Estimates from a network trained on simulations for materials that may not exist (not simulated directly)

| compound | symmetry | system | functional | remark | result |
|---|---|---|---|---|---|
| Fd-3m YNi2(111) on R-3m Al4C3(0001) | - | - | ML-r2SCAN+rVV10 with HSE06 band edges | this method failed a lab check | electron injection barrier 0.6 eV |
| amorphous Zr0.8Dy0.2O1.9 on GaP | - | - | ML-r2SCAN with hybrid band edges | a learned potential made the glass; this method failed a lab check; 4f levels left out | ΔE_c (Zr₀.₈Dy₀.₂O₁.₉ relative to GaP) 1.0 eV |
| zirconium diphosphate (ZrP₂O₇) | Pnnm | phosphorus vacancy defect | ML-r2SCAN with HSE06 band edges | further charges may be stable | charge-state transition level (0/+) referenced to the VBM 2.2 eV |
| Cu2MgSiS4 | Pmn21 | interstitial Zn | an ML model of the study of a defect (r2SCAN, against HSE06's band edges) | further charges may be stable | E_form (mid-gap Fermi level, growth conditions favoring the defect) 3.7 eV |
| amorphous 68.5SnO₂–12.4Y₂O₃–19.1HfO₂ (mol%) | - | - | ML-r2SCAN+rVV10 | a learned potential made the glass | E-modulus 127 GPa |
| Ti | P63/mmc | dilute Zn solute | ML-r²SCAN | - | solution energy relative to the elemental solute -0.3 eV |
| ordered Al₀.₅Ga₀.₅S | Iba2 | - | ML-r²SCAN | - | formation enthalpy -0.9 eV/atom |
| Ag₄₇RhS₂₄ | Amm2 | for T = 300 K | ML-r²SCAN | - | k_L (no isotope scattering) 0.32 W/m-K |
| ScTi₂VO₆ | P1 | - | ML-r2SCAN+U | - | formation enthalpy -3.2 eV/atom |
| Pm-3m TbZn(100) on P21/m In6S7(100) | - | - | ML-r2SCAN+rVV10 | this method failed a lab check | work of separation per unit area 3.1 J/m^2 |
| Ag3SO3F3 | P21/c | - | ML-r²SCAN | without LO-TO splitting | highest phonon wavenumber at q = 0 (without LO–TO splitting) 1101 cm-1 |
| La₁₀Al₂V₂N₉ | P1 | - | ML-r²SCAN | - | modulus of elasticity in shear 49 GPa |
| orthorhombic Sr₃P₄(100)/tetragonal Ba₂ZrO₄(001) | - | - | ML-r2SCAN+rVV10 with HSE06 band edges | - | ΔE_v (Sr₃P₄ relative to Ba₂ZrO₄) 2.2 eV |
| Zn₂Ti₃O₈ | P4₃32 | technetium dopant on a titanium site | an ML model of the study of a defect (r2SCAN, against HSE06's band edges, with one trapped carrier's self-interaction removed) | further charges may be stable | E_form (mid-gap Fermi level, growth conditions favoring the defect) -0.3 eV |
| Li₈TaAs₇O₂₄ | R3 | lithium on the arsenic site | ML-HSE | further charges may be stable | charge-state transition level (0/+) referenced to the VBM 1.7 eV |
| KNa₂CuO₂ | I4mm | potassium on the copper site | ML-r2SCAN with HSE06 band edges | further charges may be stable | charge-state transition level (0/+) referenced to the VBM 0.5 eV |